Estimated by a model fitted to DFT

{"formula": "corundum (Al2O3)", "case": "Be substituting for Al paired with Mg on the Al site", "xc": "ML-HSE06", "remark": "shallow levels aren't counted", "location of ε(0/-1) above the valence band edge [eV]": 1.35}
{"formula": "β-Si3N4", "case": "complex of Fe at an interstitial site and substitutional Si on the N site at nearest-neighbour separation", "xc": "estimated HSE06", "remark": "shallow levels aren't counted", "transition level above valence band (0/-1) [eV]": 4.11}
{"formula": "monoclinic ZrO2", "sg": "P21/c", "case": "Be_Zr substitution paired with Mg replacing a Zr atom", "xc": "ML-estimated HSE06", "remark": "shallow levels aren't counted", "ε(0/-1) above the valence band maximum [eV]": 1.49}